Estimated by a model fitted to DFT

{"formula": "BaNb₇O₉(001)/CuAl(001)", "xc": "surrogate r2SCAN+rVV10", "work of separation [J/m²]": 1.49}
{"formula": "Ir(100)/Ti₂GaC(0001)", "xc": "surrogate r2SCAN+rVV10", "work of separation [J/m²]": 6.97}
{"formula": "BaMoO₃(111)/HfH₂(101)", "xc": "surrogate r2SCAN+rVV10", "work of separation [J/m²]": 2.16}
{"formula": "V₃S(110)/Nb₅B₆(010)", "xc": "surrogate r2SCAN+rVV10", "work of separation [J/m²]": 4.98}